Estimates from a network trained on simulations for known or invented materials (not first-principles results).

ML-HSE06 predicts that Mn₁₃Cu₁₁O₃₂ [R3] has a predicted band gap of 0.42 eV.
ML-HSE06+D3 gives Ge₂BiAs [I4̄2d] a predicted band gap of 0.00 eV.
ML-HSE06 gives Ni₃CoCd₂Te₃ [P2₁3] a predicted band gap of 0.00 eV.
ML-G0W0 with spin-orbit coupling gives Bi₇In₃K₆Te₁₆Se₂ [P3̄1m] a predicted band gap of 0.96 eV.
ML-HSE06 gives ordered Rb₀.₅Na₀.₅YO₂ [P6₃/mmc] a predicted band gap of 5.40 eV.
ML-DD-r2SCANH with spin-orbit coupling gives GaCsCl₄ [Pnma] a predicted band gap of 8.67 eV.
ML-HSE06 predicts that Ca3SnO2 [P63/mmc] has a predicted band gap of 0.00 eV.
ML-HSE06 predicts that Pb₂ZrCs₁₂O₁₂ [P1] has a predicted band gap of 2.96 eV.
ML-HSE06 gives Ag₆SeF₁₂ [R3̄] a predicted band gap of 0.00 eV.
ML-HSE06 predicts that MgCoAs2O7 [P21/c] has a predicted band gap of 4.06 eV.
ML-HSE06 predicts that ZrCrNa₂Se₄ [P2/m] has a predicted band gap of 0.00 eV.
ML-HSE06 gives CoNa₃H₆ [Immm] a predicted band gap of 4.12 eV.